A fitted model's guesses (not first-principles results).

| Crystal | Method | Remark | Density [g/cm³] |
|---|---|---|---|
| non-crystalline Ti-Si-Ca-O-N (cation ratio Ti:Si:Ca = 52:28:20, N/(N+O) = 0.5) | ML-r²SCAN+rVV10 | a learned potential made the glass | 3.53 |
| non-crystalline TiBOx (Ti:B = 55:45) | ML-r²SCAN+rVV10 | a learned potential made the glass | 3.09 |
| non-crystalline Ge–Se–S (35 at.% Ge, 44 at.% Se and 21 at.% S) | ML-r²SCAN+rVV10 | a learned potential made the glass | 3.78 |
| amorphous B91Nb9 oxide | ML-r²SCAN+rVV10 | a learned potential made the glass | 2.24 |
| amorphous Al37Hf34Sr16Si13 oxide | ML-r²SCAN+rVV10 | a learned potential made the glass | 5.53 |
| non-crystalline Ge–Si–Se (22 at.% Ge, 16 at.% Si and 62 at.% Se) | ML-r²SCAN+rVV10 | a learned potential made the glass | 3.89 |
| non-crystalline W–Ti–N (90 at.% W, 7 at.% Ti and 3 at.% N) | ML-DFT (r2SCAN) | a learned potential made the glass | 16.65 |
| non-crystalline Ga-B-O-N (cation ratio Ga:B = 81:19, N/(N+O) = 0.16) | ML-r²SCAN+rVV10 | a learned potential made the glass | 4.71 |
| amorphous W40Zn24Si22Sn14 oxide | ML-r²SCAN+rVV10 | a learned potential made the glass | 5.19 |
| non-crystalline BaHfTaOx (Ba:Hf:Ta = 46:32:22) | ML-r²SCAN+rVV10 | a learned potential made the glass | 6.92 |
| amorphous In15Se56Ta29 | ML-r²SCAN+rVV10 | a learned potential made the glass | 7.60 |
| non-crystalline PbInZnSiOx (Pb:In:Zn:Si = 60:15:13:12) | ML-r²SCAN+rVV10 | a learned potential made the glass | 7.34 |
| non-crystalline LuMgOx (Lu:Mg = 82:18) | ML-r²SCAN+rVV10 | a learned potential made the glass | 8.50 |
| a-Ni–Zr–Ti–P (41 at.% Ni, 26 at.% Zr, 16 at.% Ti and 17 at.% P) | ML-DFT (r2SCAN) | a learned potential made the glass | 6.79 |
| amorphous Ta37Nb31Ti29Zr3 oxide | ML-r²SCAN+rVV10 | a learned potential made the glass | 5.56 |
| non-crystalline Hf-Al-Zr-O-N (cation ratio Hf:Al:Zr = 57:26:17, N/(N+O) = 0.43) | ML-r²SCAN+rVV10 | a learned potential made the glass | 7.81 |